ML estimates (not calculations).

[ML-r²SCAN+U] Fr₇O₄₁Sc₇U₇W₃ (space group P1̄): conduction-band effective mass = 14.4 mₑ